Estimated by a model fitted to DFT

{"compound": "Ta5Si3(110)/Ni3C(01-12)", "method": "ML-predicted r2SCAN+rVV10", "work of separation [J/m²]": 4.88}
{"compound": "PtSe2(0001)/RbSmS2(10-11)", "method": "ML-predicted r2SCAN+rVV10", "remark": "this method failed a lab check: work of separation", "work of separation [J/m²]": 0.24}
{"compound": "AlInAs2(112) [zincblende (110)]/BiInO3(100)", "method": "ML-predicted r2SCAN+rVV10", "work of separation [J/m²]": 1.51}
{"compound": "Mo5Si3(110)/Mn2Au(103)", "method": "ML-predicted r2SCAN+rVV10", "work of separation [J/m²]": 3.21}
{"compound": "Cd(0001)/CuGaSe2(101)", "method": "ML-predicted r2SCAN+rVV10", "remark": "this method failed a lab check: work of separation", "work of separation [J/m²]": 0.62}
{"compound": "Zn(0001)/Al-terminated Ta2AlC(0001) stack", "method": "ML-predicted r2SCAN+rVV10", "remark": "this method has passed no lab check, and failed one on pairs that react", "work of separation [J/m²]": 1.98}
{"compound": "Fm-3m NiSi2(111) on Cmcm Hf3AlN(021)", "method": "ML-predicted r2SCAN+rVV10", "work of separation [J/m²]": 3.29}
{"compound": "Ti5Si3(10-10)/YRh2(100)", "method": "ML-predicted r2SCAN+rVV10", "work of separation [J/m²]": 3.88}